Machine-learning estimates for materials that may not exist (not calculations)

We ran ML-r²SCAN on monoclinic intermetallic SrNiGa3 [C2/m] and found that its Young's modulus E is 99 GPa.
We ran ML-r2SCAN+rVV10 on R-3m BaGeF6(11-20) on R3m MoS2(0001) and found that its interface dipole is 0.10 eV.
We ran ML-r2SCAN+rVV10 on LiAcMo6Se6S2 [P21] and found that its bulk modulus (K) is 71 GPa.
When orthorhombic hafnium nickel germanide HfNi2Ge2 [Pbcm] is calculated with ML-r²SCAN, the absolute spin polarisation at the Fermi level is 2.3 %.
When monoclinic InCs5Te13P4 [C2] is calculated with ML-r2SCAN+SOC, the valence-band spin splitting Δv is 18.51 meV.
We ran ML-r²SCAN on orthorhombic Ga3Cu6W17Sc2Ge25S4 [Amm2] and found that its crystal binding energy relative to isolated atoms is 5.14 eV per atom.
We ran ML-r²SCAN on cubic intermetallic MnNiIrGa [F-43m] and found that its interband part of Im ε(ω) at a photon energy of 2 eV is 18.6.
We ran ML-r2SCAN with HSE06's shift on amorphous Al25.5La20O27.3N27.3 (remark: a learned potential made the glass; this method failed a lab check) and found that its refractive index at 633 nm is 2.180.